Predictions of a model fitted to DFT for materials that may not exist (not calculations)

Mo₃CrAlC₂N in P6̄m2, #187 was studied in ML-DFT (r2SCAN), where its Pugh ratio (K/G) equals 1.53.
Pd5Fe4Nb in P4/mmm was studied in ML-DFT (r2SCAN), where its Pugh ratio (K/G) equals 2.62.
ZrZnGe2 in P4/nmm was studied in ML-DFT (r2SCAN), where its Pugh ratio (K/G) equals 1.56.
WFe5Ga4 in P4/mmm was studied in ML-DFT (r2SCAN), where its Pugh ratio (K/G) equals 2.05.
Within ML-DFT (r2SCAN), TiFe₃Ca₄ in R3m, #160 is found to have a Pugh ratio (K/G) of 2.16.
Within ML-DFT (r2SCAN), Ca₈SGa₂ in C2/m, #12 is found to have a Pugh ratio (K/G) of 1.73.
Within ML-DFT (r2SCAN), Hf5Ti4Ge3C3 in Amm2 is found to have a Pugh ratio (K/G) of 1.48.
Sc4Ca2GeSb in P-6m2 was studied in ML-DFT (r2SCAN), where its Pugh ratio (K/G) equals 1.61.